Predictions of a model fitted to DFT

ML-HSE06 predicts that melt-quenched amorphous Ge17Si7Te53Se23 (remark: a learned potential made the glass) has a predicted E_gap (excl. tail states) of 1.5 eV.
ML-r2SCAN predicts that melt-quenched amorphous Al0.47Si0.31Ta0.14Y0.08O1.305N0.326 (remark: a learned potential made the glass) has a predicted E_gap (incl. tail states) of 3.2 eV.
ML-HSE06 predicts that melt-quenched amorphous Si15As20Te47Se18 (remark: a learned potential made the glass) has a predicted E_gap (excl. tail states) of 1.7 eV.
ML-HSE06 gives amorphous Si49Y42Al9 oxynitride with 40% N (remark: a learned potential made the glass) a predicted E_gap (incl. tail states) of 4.3 eV.
ML-HSE06 predicts that amorphous Si44Ti30Mg26 oxide (remark: a learned potential made the glass) has a predicted E_gap (incl. tail states) of 4.4 eV.
ML-HSE06 gives melt-quenched amorphous 46.2Al2O3·24.8La2O3·17.1SiO2·12TiO2 (remark: a learned potential made the glass) a predicted E_gap (incl. tail states) of 5.0 eV.
ML-r²SCAN+D3 gives amorphous As17Sb16Ge16Te34Se17 (remark: a learned potential made the glass) a predicted E_gap (excl. tail states) of 1.1 eV.
ML-HSE06 gives melt-quenched amorphous Ge25Sb20Te55 (remark: a learned potential made the glass) a predicted E_gap (excl. tail states) of 1.2 eV.
ML-r2SCAN gives melt-quenched amorphous 73.4SiO2·13.3La2O3·13.3Y2O3 (remark: a learned potential made the glass) a predicted E_gap (incl. tail states) of 4.6 eV.
ML-r2SCAN gives melt-quenched amorphous 37.9Al2O3·30.3MgO·24.8SrO·6.9TiO2 (remark: a learned potential made the glass) a predicted E_gap (incl. tail states) of 3.7 eV.
ML-HSE06 predicts that amorphous Si54Al39Ti7 oxide (remark: a learned potential made the glass) has a predicted E_gap (incl. tail states) of 4.6 eV.
ML-r²SCAN+D3 predicts that melt-quenched amorphous Ge20Si7As23Te40Se10 (remark: a learned potential made the glass) has a predicted E_gap (excl. tail states) of 1.1 eV.
ML-HSE06 gives melt-quenched amorphous 49.3Al2O3·26.9SiO2·23.9TiO2 (remark: a learned potential made the glass) a predicted E_gap (incl. tail states) of 4.5 eV.
ML-HSE06 predicts that amorphous Sb22Ge15Te34S29 (remark: a learned potential made the glass) has a predicted E_gap (excl. tail states) of 1.7 eV.
ML-HSE06 gives amorphous Sr43Ge22Al19Ta16 oxide (remark: a learned potential made the glass) a predicted E_gap (incl. tail states) of 5.0 eV.
ML-r2SCAN gives melt-quenched amorphous 36SrO·16.7Ta2O5·16.7Al2O3·30.7SiO2 (remark: a learned potential made the glass) a predicted E_gap (incl. tail states) of 4.1 eV.
ML-HSE06 predicts that melt-quenched amorphous 37.9Al2O3·48.5SiO2·13.6Sc2O3 (remark: a learned potential made the glass) has a predicted E_gap (incl. tail states) of 5.6 eV.
ML-r2SCAN gives amorphous Al43La30Ta15Sb12 oxide (remark: a learned potential made the glass) a predicted E_gap (incl. tail states) of 3.9 eV.
ML-HSE06 predicts that melt-quenched amorphous 85.7SiO2·8.6Sc2O3·5.7Al2O3 (remark: a learned potential made the glass) has a predicted E_gap (incl. tail states) of 5.8 eV.
ML-r2SCAN predicts that melt-quenched amorphous 55.1SiO2·21La2O3·18.8Ta2O5·5.1Y2O3 (remark: a learned potential made the glass) has a predicted E_gap (incl. tail states) of 4.2 eV.
ML-HSE06 gives amorphous As18Ge9S51Te22 (remark: a learned potential made the glass) a predicted E_gap (excl. tail states) of 2.1 eV.
ML-r²SCAN+D3 gives melt-quenched amorphous Ge42Te47Se11 (remark: a learned potential made the glass) a predicted E_gap (excl. tail states) of 1.0 eV.
ML-r²SCAN+D3 predicts that amorphous Ge23Se63Te14 (remark: a learned potential made the glass) has a predicted E_gap (excl. tail states) of 1.6 eV.
ML-HSE06 predicts that amorphous As25Te28Se47 (remark: a learned potential made the glass) has a predicted E_gap (excl. tail states) of 1.7 eV.